Approximate values from a learned model (not simulated directly):

Task: estimate the ML-r2SCAN meta-GGA result for Hf3Fe in Fm-3m, No. 225.
Answer: free-carrier plasma frequency 4.10 eV

Task: estimate the ML-r2SCAN+rVV10 result for monolayer SnSe2 on NiSi2(111).
Answer: work of adhesion W_adh for rigid separation 0.91 J/m²

Task: estimate the ML-r2SCAN+rVV10 result for the NaF (100) [Fm-3m]/Pb2OClF (010) [Cmme] interface (remark: this method failed a lab check).
Answer: work of separation per unit area 0.20 J/m²

Task: estimate the ML-RPBE result for a (11-21) slab of Er3CuAu2Al3 in P-62m, No. 189.
Answer: adsorption energy of atomic oxygen at the GGA-RPBE level -2.52 eV